crystal; functional; free energy of segregation to grain boundaries [eV]
Ni alloyed with Te (T = 750 K); ML-r²SCAN; -0.92
Ir alloyed with H (T = 800 K); ML-r²SCAN; -0.54
Al alloyed with Hg (T = 550 K); ML-r²SCAN; -0.44
Li in Co at 900 K; ML-r²SCAN; -0.23
Pd alloyed with Ru (T = 850 K); ML-r²SCAN; -0.16
Ba solute in hcp Co at 400 K; ML-r²SCAN; -2.07
Rh in Ti at 500 K; ML-r²SCAN; -0.51
B in W at 450 K; ML-r²SCAN; -3.41